Surrogate-model predictions

Within ML-r2SCAN+rVV10, Li(110)/PdCoO2(01−12) (delafossite type) (remark: this method has passed no lab check, and failed one on pairs that react) is found to have a work of separation W_sep of 2.6 J m-2.
Within ML-r2SCAN+rVV10, TaO2(100) [P42/mnm]/TaRu(110) [P4/mmm] is found to have a work of separation W_sep of 2.3 J m-2.
Within ML-r2SCAN+rVV10, Cd(0001)/InTaO4(−111) (wolframite type) (remark: this method failed a lab check: a work of adhesion's change between two substrates) is found to have a work of separation W_sep of 0.6 J m-2.
Within ML-r2SCAN+rVV10, AlF3(01-12) [R-3c]/NaH(100) [Fm-3m] is found to have a work of separation W_sep of 0.4 J m-2.
Within ML-r2SCAN+rVV10, HfMo2(100) [Fd-3m]/InPO4(011) [Cmcm] (remark: this method failed a lab check: work of separation) is found to have a work of separation W_sep of 3.1 J m-2.
Within ML-r2SCAN+rVV10, MoSi2(110) [I4/mmm]/ZrB2(10-11) [P6/mmm] is found to have a work of separation W_sep of 3.6 J m-2.
MgO(100) [Fm-3m]/LaN(100) [Fm-3m] was studied in ML-r2SCAN+rVV10, where its work of separation W_sep equals 0.6 J m-2.
I4/mcm CoSn2(100) on R-3m Bi2Se3(0001) was studied in ML-r2SCAN+rVV10 (remark: this method failed a lab check: work of separation), where its work of separation W_sep equals 0.4 J m-2.